Sc2TiCr2Ag2Au2S10 (space group #161) by ML-r2SCAN -> max. longitudinal piezo coefficient e 0.36 C m⁻²
Sc4IrSn3 (space group Pmmm) by ML-r2SCAN -> bulk modulus of elasticity 87 GPa
YSn15Ti16P31N (space group P1) by ML-r2SCAN -> energy of cohesion 4.39 eV per atom
CuPd (110) on a B-ended aluminium diboride-type ScB2 (0001) substrate by ML-r2SCAN+rVV10 -> interfacial separation 1.82 Å
Fddd Sc2Te3(001) on F-43m GaN(110) by ML-r2SCAN+rVV10 with HSE06 band edges -> conduction band step from GaN to Sc2Te3 -0.59 eV
Ba4FeGa2Te6F4 (space group Pnma) by ML-r2SCAN shifted to the HSE06 gap -> Abbe number 11.3
Ca14Ti9ZnH18N8O14 (space group #1) by ML-r2SCAN+rVV10 -> compressional wave velocity 7.35 km s⁻¹
Sc2MgPd4Zn (space group #166) by ML-r2SCAN -> interband part of Im ε(ω) at a photon energy of 1 eV 9.1
RaO2 (space group I4/mmm) by ML-r2SCAN -> electron mass parallel to the c-axis 0.79 mₑ
CuMoS3 (space group Pnma) by ML-r2SCAN+rVV10 -> E 68 GPa
CaMoTeO6 (space group #113), for T = 300 K by ML-r2SCAN -> c-axis lattice thermal conductivity 1.01 W m⁻¹ K⁻¹
NiPdP (space group #129) by ML-r2SCAN -> interband part of Im ε(ω) at a photon energy of 2 eV 12.2
ordered Ga1.5Al1.5O4 (space group #8) by ML-r2SCAN -> largest ω_LO among the polar modes 887 1/cm
AgCa6Bi2 (space group P2/m) by ML-r2SCAN+rVV10 -> imaginary part of the dielectric function at 633 nm 9.5
HgMgS2 (space group I-42d) by ML-r2SCAN -> electron-polaron binding energy E_b 29 meV
Ba4Al2Te2S5 (space group #127), for T = 300 K by ML-r2SCAN+rVV10 -> lattice heat diffusivity 1.40 mm²/s